amorphous SiO2–HfO2 dielectric stack incorporating a layer of La–Ga–O with cation fractions of 75% La and 25% Ga by ML-r2SCAN (remark: a learned potential made the glass; this method failed a lab check; the HfO2 is largely crystalline) → ΔVT -0.517 V
amorphous SiO2–HfO2 dielectric stack incorporating a layer of Ce–La–O with cation fractions of 50% Ce and 50% La by ML-r2SCAN (remark: a learned potential made the glass; this method failed a lab check; the HfO2 is largely crystalline) → ΔVT -0.541 V
amorphous SiO2/HfO2 with an oxide layer of 50% B and 50% V by ML-r2SCAN (remark: a learned potential made the glass; this method failed a lab check; the HfO2 is largely crystalline) → ΔVT -0.195 V
amorphous SiO2–HfO2 dielectric stack incorporating a layer of Zr–Mg–O with cation fractions of 75% Zr and 25% Mg by ML-r2SCAN (remark: a learned potential made the glass; this method failed a lab check; the HfO2 is largely crystalline) → ΔVT -0.137 V
amorphous SiO2/HfO2 with an oxide layer of 75% Y and 25% W by ML-r2SCAN (remark: a learned potential made the glass; this method failed a lab check; the HfO2 is largely crystalline) → ΔVT -0.298 V
amorphous SiO2–HfO2 dielectric stack incorporating a layer of Ta–Sr–O with cation fractions of 50% Ta and 50% Sr by ML-r2SCAN (remark: a learned potential made the glass; this method failed a lab check; the HfO2 is largely crystalline) → ΔVT -0.656 V
amorphous SiO2/HfO2 stack with an oxide layer whose cations are 50% promethium and 50% holmium at a combined areal density of 10.9×10¹⁴ cm⁻² by ML-r2SCAN (remark: a learned potential made the glass; this method failed a lab check; the HfO2 is largely crystalline) → ΔVT -0.450 V
amorphous SiO2/HfO2 stack with an oxide layer whose cations are 50% cesium and 50% scandium at a combined areal density of 3.6×10¹⁴ cm⁻² by ML-r2SCAN (remark: a learned potential made the glass; this method failed a lab check; the HfO2 is largely crystalline) → ΔVT -1.089 V